Output of a DFT surrogate for real and hypothetical materials.

With ML-r2SCAN, we obtain for V4In2HfN (space group P-3m1) an absorptance averaged over the solar spectrum in the opaque limit of 46.4 %. Calculations on DyPdSr (space group P6̄2m) with ML-r2SCAN yield a visible transmittance T_vis at a film thickness of 10 nm of 39.8 %. Calculations on a cubic CsF(100)/cubic ScPtSb(110) stack, lattice match 3 with ML-r2SCAN+rVV10 with HSE06 band edges yield a ΔEc (CsF relative to ScPtSb) of 0.48 eV. With ML-r2SCAN, we obtain for BaS₂Sn (space group P4/mmm) a volumetric mass density of 4.64 g/cm^3. Calculations on Ce₆GeTe₅ (space group C2/m) with ML-r2SCAN+rVV10 yield a volume-normalised absorption cross-section of a small spherical particle in water over 400–700 nm of 13.5 μm²/μm³. With ML-r2SCAN, we obtain for Be₃CuPd₂ (space group P2/m) a lowest energy among non-FM spin configurations, referenced to FM of -2 meV per magnetic atom. With ML-r2SCAN+U+rVV10, we obtain for F₂InV (space group R3̄m) a hydrostatic bulk modulus of 42 GPa. With ML-HSE06 + spin-orbit coupling, we obtain for the interface of Al₀.₈₇₅In₀.₁₂₅N with GaN (substrate: In₀.₃₁₂₅Al₀.₆₈₇₅N(101̄0)) a predicted band gap Eg of In₀.₁₂₅Al₀.₈₇₅N of 4.01 eV. Calculations on C₁₆H₂₆Cl₂Ta₄O₄Pt (space group P1̄) with ML-r2SCAN + spin-orbit coupling yield a coefficient α of the linear-in-k spin splitting in the conduction band of 0.0000 eV Å. Calculations on Y3AuZn3 (space group Imm2) with ML-r2SCAN yield an ε″ (interband, 3 eV) of 5.96. Calculations on CuGeO₈P₂ (space group C2/m) with ML-r2SCAN shifted to the HSE06 gap yield an energy at which direct absorption first reaches 1 per micrometre of 4.27 eV. With ML-r2SCAN, we obtain for AlBaGa₂Ir₄ (space group R3̄m) an atomization energy per atom of 5.54 eV/atom. Calculations on ordered CoTe₀.₁₂₅Se₀.₈₇₅ (space group P6₃mc) (T/K = 300) with ML-r2SCAN+U yield a percentage contribution of tunneling to thermal conductivity of 4.1. With ML-r2SCAN+U and PBEsol+U, we obtain for MoO₇Sr₃Zn (space group I4mm) a max. energy harvesting FoM of 3.54 GPa. With ML-r2SCAN, we obtain for ordered Hf₀.₂₅Zr₀.₅Ti₀.₂₅ (space group P4/mmm) an ε″ (interband, 2 eV) of 19.4. Calculations on La2SrSnO6 (space group R3) with ML-r2SCAN yield a hole effective mass in the ab plane of 3.11 m0. With ML-r2SCAN, we obtain for Ca₂Sr (space group Cmcm) an AU of 2.75. With ML-r2SCAN+rVV10, we obtain for Ba₂Hg₃La₂ (space group P4/mmm) a density of states at the Fermi level of 0.84 per eV per atom. With ML-r2SCAN, we obtain for Ag₃Au₁₄Ba₆Cu₉Ni₄ (space group R3̄m) a C44 of 24.0 GPa. Calculations on HfI₉NbRb₂S (space group P1̄) with ML-HSE06 yield a predicted direct band gap of 1.57 eV. With ML-r2SCAN + spin-orbit coupling, we obtain for C₂₄H₂₀N₂O₁₀Ba₂ (space group P1̄) a spin splitting of the conduction band of 0.0 meV. With ML-r2SCAN+rVV10, we obtain for Bi(0001) on YPO4(100) (zircon structure) (remark: this method failed a lab check) a wetting angle of 85 deg. With ML-r2SCAN, we obtain for Au₂BaSn (space group R3̄m) a volume-normalised absorption cross-section of a small spherical particle in water over 400–700 nm of 28.7 μm²/μm³. With ML-r2SCAN+rVV10, we obtain for Br₂Mg₃Te₂ (space group I2₁3) a first moment of the normalized phonon density of states of 141 cm-1. With ML-r2SCAN, we obtain for Ac₂Ag₆B₃LaS₄Te₈ (space group P1) a band gap Eg neglecting spin-orbit coupling (r2SCAN) of 1.24 eV. With ML-HSE06, we obtain for AgCsI₂ (space group Pcca) a predicted direct band gap of 3.64 eV. Calculations on PtSe₄Sr₅ (space group I4/mmm) with ML-r2SCAN+rVV10 yield a highest Γ-point LO phonon wavenumber of 196 cm-1. Calculations on CoGaLa₃ (space group Cmcm) with ML-r2SCAN yield a bare conduction-electron plasma energy Ep of 2.73 eV. Calculations on Mg₂Zn₄Zr₃ (space group P3̄m1) with ML-r2SCAN yield a figure of merit ρλ along the optimal transport axis of 26.4 ×10⁻¹⁶ Ω m². With ML-r2SCAN+rVV10, we obtain for CsUSbTe5 (space group Pmma) a C44 of 13.3 GPa. With ML-r2SCAN and r2SCAN+rVV10, we obtain for RaYCuSe3 (space group P21/c) a highest LO frequency of the IR-active modes of 223 cm-1. With ML-r2SCAN and HSE06, we obtain for AlInTe₃ (space group Cc) a highest LO frequency of the IR-active modes of 345 cm-1.